ML-r²SCAN with hybrid band edges gives a-Al0.9Ge0.1N1.03 on Ga2AsP (remark: a learned potential made the glass; this method failed a lab check) an E_c(Al0.9Ge0.1N1.03) - E_c(Ga2AsP) of 0.7 eV. ML-r²SCAN with hybrid band edges gives a-Ti0.7Si0.3O1.22N0.52 on Ge (remark: a learned potential made the glass; this method failed a lab check) an E_c(Ti0.7Si0.3O1.22N0.52) - E_c(Ge) of 1.2 eV. ML-r²SCAN with hybrid band edges predicts that amorphous Ho1O1.29N0.14 on monolayer WS2 (remark: a learned potential made the glass; this method failed a lab check; 4f levels left out) has an E_c(Ho1O1.29N0.14) - E_c(WS2) of 2.8 eV. ML-r²SCAN with hybrid band edges gives amorphous Y0.6Ge0.4O1.7 on In2AsP (remark: a learned potential made the glass; this method failed a lab check) an E_c(Y0.6Ge0.4O1.7) - E_c(In2AsP) of 2.5 eV. ML-r²SCAN with hybrid band edges predicts that a-B0.9Nb0.1O1.6 on 1L-MoS2 (remark: a learned potential made the glass; this method failed a lab check) has an E_c(B0.9Nb0.1O1.6) - E_c(MoS2) of 2.1 eV. ML-r²SCAN with hybrid band edges gives a-Mg0.6Hf0.4O1.4 on GaN (remark: a learned potential made the glass; this method failed a lab check) an E_c(Mg0.6Hf0.4O1.4) - E_c(GaN) of 1.6 eV. ML-r²SCAN with hybrid band edges predicts that a-Be0.8In0.2O1.1 on 4H-SiC (remark: a learned potential made the glass; this method failed a lab check) has an E_c(Be0.8In0.2O1.1) - E_c(4H-SiC) of -0.2 eV. ML-r²SCAN with hybrid band edges gives a-Hf0.9Sc0.1O1.95 on 4H-SiC (remark: a learned potential made the glass; this method failed a lab check) an E_c(Hf0.9Sc0.1O1.95) - E_c(4H-SiC) of 0.9 eV. ML-r²SCAN with hybrid band edges gives a-HfO1.71N0.19 on 4H-SiC (remark: a learned potential made the glass; this method failed a lab check) an E_c(Hf1O1.71N0.19) - E_c(4H-SiC) of 0.6 eV. ML-r²SCAN with hybrid band edges gives amorphous Ta2O5 on monolayer WS2 (remark: a learned potential made the glass; this method failed a lab check) an E_c(Ta2O5) - E_c(WS2) of 0.6 eV. ML-r²SCAN with hybrid band edges predicts that a-Ge0.6B0.4O1.8 on 1L-WSe2 (remark: a learned potential made the glass; this method failed a lab check) has an E_c(Ge0.6B0.4O1.8) - E_c(WSe2) of 0.8 eV. ML-r²SCAN with hybrid band edges predicts that amorphous Sn0.8La0.2O1.9 on Ge (remark: a learned potential made the glass; this method failed a lab check) has an E_c(Sn0.8La0.2O1.9) - E_c(Ge) of -0.1 eV. ML-r²SCAN with hybrid band edges predicts that a-Ta0.6Zr0.4O2.3 on 4H-SiC (remark: a learned potential made the glass; this method failed a lab check) has an E_c(Ta0.6Zr0.4O2.3) - E_c(4H-SiC) of 0.3 eV. ML-r²SCAN with hybrid band edges predicts that amorphous Al0.5Si0.5O1.5N0.17 on InAs (remark: a learned potential made the glass; this method failed a lab check) has an E_c(Al0.5Si0.5O1.5N0.17) - E_c(InAs) of 4.3 eV. ML-r²SCAN with hybrid band edges predicts that amorphous In0.7Si0.3O1N0.43 on Si (remark: a learned potential made the glass; this method failed a lab check) has an E_c(In0.7Si0.3O1N0.43) - E_c(Si) of -0.7 eV. ML-r²SCAN with hybrid band edges gives amorphous Nd0.9Nb0.1O1.6 on GaN (remark: a learned potential made the glass; this method failed a lab check; 4f levels left out) an E_c(Nd0.9Nb0.1O1.6) - E_c(GaN) of 1.5 eV.